ML-r²SCAN, quasi-harmonic to first order gives trigonal Ni11Sb (space group P-3m1) a mean linear thermal expansion at 300 K by r2SCAN of 12.6 10⁻⁶/K. ML-r²SCAN, quasi-harmonic to first order gives cubic beryllium monosulfide (space group F-43m) a mean linear thermal expansion at 300 K by r2SCAN of 6.6 10⁻⁶/K. ML-r²SCAN, quasi-harmonic to first order predicts that orthorhombic TaCr3 (space group Immm) has a mean linear thermal expansion at 300 K by r2SCAN of 7.2 10⁻⁶/K. ML-r²SCAN, quasi-harmonic to first order gives cubic LiPtCu6 (space group Fm-3m) a mean linear thermal expansion at 300 K by r2SCAN of 14.9 10⁻⁶/K. ML-r²SCAN, quasi-harmonic to first order predicts that orthorhombic Ca3Ce2OsO9 (space group C222) has a mean linear thermal expansion at 300 K by r2SCAN of 7.6 10⁻⁶/K. ML-r²SCAN, quasi-harmonic to first order predicts that monoclinic PtTh3Te2 (space group C2/m) has a mean linear thermal expansion at 300 K by r2SCAN of 9.3 10⁻⁶/K. ML-r2SCAN meta-GGA predicts that hexagonal Ta3Fe3Co7 (space group P-6m2) has a mean linear thermal expansion at 300 K of 9.3 ppm/K. ML-r2SCAN meta-GGA predicts that trigonal Ba2Ge3O8 (space group P-3) has a mean linear thermal expansion at 300 K of 7.9 ppm/K. ML-r2SCAN meta-GGA gives cubic WAl (space group Pm-3m) a mean linear thermal expansion at 300 K of 7.8 ppm/K. ML-r²SCAN, quasi-harmonic to first order predicts that trigonal Ti9In3C3SN2 (space group P-3m1) has a mean linear thermal expansion at 300 K by r2SCAN of 8.1 10⁻⁶/K. ML-r²SCAN, quasi-harmonic to first order gives Ca2Zn5Ge3 (space group Ibam) a mean linear thermal expansion at 300 K by r2SCAN of 18.3 10⁻⁶/K. ML-r²SCAN, quasi-harmonic to first order predicts that MAX-phase Zr2GaC has a mean linear thermal expansion at 300 K by r2SCAN of 7.2 10⁻⁶/K. ML-r²SCAN+rVV10, quasi-harmonic to first order predicts that monoclinic Na2AsS3 (space group C2/m) has a mean linear thermal expansion at 300 K by r2SCAN of 26.9 10⁻⁶/K. ML-r²SCAN, quasi-harmonic to first order predicts that tetragonal SnNbF6 (space group I-42d) has a mean linear thermal expansion at 300 K by r2SCAN of 21.3 10⁻⁶/K. ML-r2SCAN meta-GGA gives tetragonal CrGe7W7 (space group P4/mbm) a mean linear thermal expansion at 300 K of 8.6 ppm/K. ML-r²SCAN, quasi-harmonic to first order predicts that orthorhombic Ta5B6 (space group Cmmm) has a mean linear thermal expansion at 300 K by r2SCAN of 5.1 10⁻⁶/K. ML-r²SCAN, quasi-harmonic to first order gives monoclinic Hf11Zn6MoIr3Pt (space group C2/m) a mean linear thermal expansion at 300 K by r2SCAN of 8.4 10⁻⁶/K. ML-r²SCAN, quasi-harmonic to first order predicts that cubic ZnLa2Se4 (space group Fd-3m) has a mean linear thermal expansion at 300 K by r2SCAN of 9.9 10⁻⁶/K. ML-r2SCAN meta-GGA predicts that tetragonal Lu4Si2O (space group I4/mmm) has a mean linear thermal expansion at 300 K of 11.6 ppm/K. ML-r²SCAN, quasi-harmonic to first order gives tetragonal Lu2RuCu3Si4 (space group P-4m2) a mean linear thermal expansion at 300 K by r2SCAN of 10.7 10⁻⁶/K. ML-r²SCAN, quasi-harmonic to first order gives YNbH2 (space group R3m) a mean linear thermal expansion at 300 K by r2SCAN of 8.0 10⁻⁶/K. ML-r²SCAN, quasi-harmonic to first order gives tetragonal molybdenum monocarbide (space group I41md) a mean linear thermal expansion at 300 K by r2SCAN of 3.9 10⁻⁶/K. ML-r²SCAN, quasi-harmonic to first order gives orthorhombic La2V7Ge3C2 (space group Cmcm) a mean linear thermal expansion at 300 K by r2SCAN of 8.3 10⁻⁶/K. ML-r2SCAN meta-GGA gives orthorhombic Mg2Mn5Be12Co3Sb8 (space group Imma) a mean linear thermal expansion at 300 K of 13.6 ppm/K.